Estimates for ideal, clean interfaces

ML-r²SCAN+rVV10 run on orthorhombic Gd3NbO7(010)/tetragonal Si3Ge(110) [diamond structure (100)] finished: work of separation = 1.13 J/m²
ML-r²SCAN+rVV10 run on Pbcn CaNb2O6(100) on Pmc21 InGaN2(100) [wurtzite (11-20)] finished: work of separation = 1.11 J/m²
ML-r²SCAN+rVV10 run on tetragonal Nb3Si(110)/orthorhombic ScSi(001) finished: work of separation = 3.57 J/m²
ML-r²SCAN+rVV10 run on Cu3Au-type NbIr3(100)/rhombohedral CdCl2(0001) (remark: this method failed a lab check: work of separation) finished: work of separation = 0.73 J/m²